Surrogate-model predictions (not first-principles results).

non-crystalline Zr9N (2.402 g/cc) | ML-r2SCAN+rVV10 (remark: a learned potential made the glass) | ΔEf -0.20 eV/atom
amorphous W63Si24Al13 oxide | ML-r2SCAN+rVV10 (remark: a learned potential made the glass) | ΔEf -2.45 eV/atom